Machine-learning estimates, not calculations

compound & symmetry & system & method & result \\
\hline
2H-WSe2 & - & one Ti atom in place of a host W atom as a nearest neighbour of Na at an interstitial site & ML-estimated HSE06 & defect-pair binding energy for Ti_W(-2) + Na_i(+1) → Ti_W–Na_i(-1) 0.82 eV \\
α-Al2O3 & - & Fe on Al's site next to interstitial Cl & estimated HSE06 & neutral complex dissociation energy 0.94 eV \\
HfZrO4 & Pc & Sc_Hf-Y_Zr complex, an ordered alloy & ML-predicted HSE06 & neutral binding energy 0.87 eV \\
zinc-blende AlAs & - & Na occupying one Al site paired with the Cu interstitial at nearest-neighbour distance & ML-HSE06 & binding energy, neutral complex from neutral partners 2.44 eV \\
4H-SiC & - & P_C-K_i complex & ML-predicted HSE06 & complex binding energy for total charge 0 -0.02 eV \\
β-Ga2O3 & - & complex of Cl substituting for O and a Na_i interstitial & estimated HSE06 & pair binding energy at total charge +2 -0.34 eV \\
bulk hexagonal BN & - & Br substituting for N next to Mg at a B site & ML-predicted HSE06 & E_B (neutral) 3.81 eV \\
zinc-blende GaAs & - & nearest-neighbor pair of a K_i interstitial and germanium on the gallium site & ML-HSE06 & binding energy (positive if they attract) (between neutral defects) -0.06 eV \\
tetragonal GeO2 & - & complex of substitutional As on the Ge site and an extra Cu atom between lattice sites at nearest-neighbour separation & ML-HSE06 & binding energy of the neutral pair 1.46 eV \\
bulk 2H-WS2 & - & N_i defect directly beside substitutional O on the S site & ML-HSE06 & association energy for O_S(0) + N_i(+1) → O_S–N_i(+1) 0.48 eV \\
rutile TiO2 & - & one Y atom in place of a host Ti atom in the first coordination shell of the As_Ti substitutional defect & ML-HSE06 & binding energy (positive if they attract) (As_Ti(-1) + Y_Ti(-1) → As_Ti–Y_Ti(-2)) 0.07 eV \\
monoclinic HfO2 & P21/c & Ta replacing a Hf atom beside substitutional Be on the Hf sublattice & ML-predicted HSE06 & binding energy for E_F pinned at the conduction band's bottom -0.13 eV \\
tetragonal SrTiO3 & I4/mcm & Ca on Sr's site next to Ta on Sr's site & ML-predicted HSE06 & binding energy with pair and constituents neutral -0.09 eV \\
diamond-cubic Ge & Fd-3m & nearest-neighbor pair of a Li interstitial and a K atom at an interstitial site & ML-HSE06 & binding energy (positive if they attract) (K_i(+1) + Li_i(+1) → K_i–Li_i(+2)) -0.16 eV \\
cubic In2O3 & - & C_i-Fe_i complex & ML-predicted HSE06 & complex binding energy for total charge +2 0.6 eV \\
wurtzite AlN & - & first-neighbour pair formed by W occupying one Al site and Sr occupying one Al site & ML-estimated HSE06 & pair binding energy for a Fermi level at mid-gap 0.94 eV \\
InGaZnO4 & P2/m & Na_Zn substitutional defect directly beside the N_O substitutional defect, an ordered alloy & surrogate HSE06 & reaction energy gain for N_O(+4) + Na_Zn(-1) → N_O–Na_Zn(+3) 1.85 eV \\
bulk 2H-MoS2 & - & complex of Lu replacing a Mo atom and a Re atom occupying a Mo site & ML-predicted HSE06 & binding energy for all-neutral constituents 1.44 eV \\
monoclinic ZrO2 & P21/c & Ba on Zr's site next to Cl on O's site & estimated HSE06 & fixed-charge binding energy for Ba_Zr(+1) + Cl_O(+3) → Ba_Zr–Cl_O(+4) 0.77 eV \\
β-Si3N4 & - & C substituting for Si paired with Ga in place of one N atom & ML-HSE06 & stabilization energy of the pair in C_Si(-2) + Ga_N(-1) → C_Si–Ga_N(-3) 2.64 eV \\
CuAu-I ordered InGaAs2 & P-4m2 & C_As substitutional defect paired with Sb substituting for Ga at nearest-neighbour distance, an ordered alloy & ML-HSE06 & Fermi-level-dependent binding energy at mid-gap 0.77 eV \\
wurtzite GaN & P63mc & Li_i interstitial beside interstitial H & ML-estimated HSE06 & binding energy at E_F = mid-gap -0.23 eV \\
diamond cubic Si & Fd-3m & interstitial C next to interstitial Cl & surrogate HSE06 & charge-conserving binding energy for C_i(-1) + Cl_i(0) → C_i–Cl_i(-1) 2.23 eV \\
zinc-blende GaP & F-43m & Ni occupying one Ga site next to F substituting for P & estimated HSE06 & charge-conserving binding energy for F_P(0) + Ni_Ga(-1) → F_P–Ni_Ga(-1) 0.71 eV \\